Values estimated by a neural network:

Crystal; Space group; Case; Theory; Remark; Trap level E_t − E_v (0/−1) [eV]
Sr3AlAs3; Cmce, orthorhombic; As_Al defect; ML-r2SCAN+rVV10 with HSE06 band edges; further charges may be stable; 1.3
Mg3(BO3)2; R-3c, rhombohedral; O_i defect; ML-DD-RSH-CAM; further charges may be stable; 4.9
MgZrAs2Se6; P-31m, trigonal; C_Zr defect; ML-r2SCAN+rVV10 with HSE06 band edges; further charges may be stable; 0.8
GeS2; I-42d, tetragonal; P_S defect; ML-DFT-HSE06; further charges may be stable; 1.9
Sr2ZrO4; I4/mmm, tetragonal; V_Sr defect; ML-DFT-HSE06; further charges may be stable; 0.8
BiI3; P-31m, trigonal; H_i defect; ML-r2SCAN+rVV10 with HSE06 band edges; further charges may be stable; 1.8
AgZn2InS4; I-42m; P on S's site; ML-r2SCAN with HSE06 band edges; further charges may be stable; 1.0
Sr3MgPtO6; R-3c; C on O's site; ML-DFT-HSE06; further charges may be stable; 2.6
Be2Ge2AsP3; C2; C on P's site; ML-r2SCAN with HSE06 band edges; further charges may be stable; 0.0
Tb2CdS4; Pnma, orthorhombic; V_Cd defect; ML-DFT-HSE06; "further charges may be stable; 4f levels left out"; 0.8
Y4Hf3O12; P-1, triclinic; C_O defect; ML-DFT-HSE06; further charges may be stable; 3.1
SrSc2S4; Pnma, orthorhombic; Mg_Sc defect; ML-DFT-HSE06; further charges may be stable; 0.1
Ti8Ga2Sn3O21; Pmn21, orthorhombic; Nb_Ti defect; ML-DFT-HSE06; further charges may be stable; 2.6
SrS3; P-421m; Sr vacancy; ML-DFT-HSE06; further charges may be stable; 0.4
BaISF; Cmme, orthorhombic; V_I defect; ML-DFT-HSE06; further charges may be stable; 2.3
C20H39N5O7; P63/mmc, hexagonal; Al_H defect; ML-r2SCAN with HSE06 band edges; further charges may be stable; 4.4